Al<sub>2</sub>Ba<sub>2</sub>O<sub>5</sub> (Imma)
functional: ML-DFT (r2SCAN)
electron effective mass along the c axis: 0.5 m0

Ca2GaTaN4 (Pmn21)
functional: ML-DFT (r2SCAN)
electron effective mass along the c axis: 0.7 m0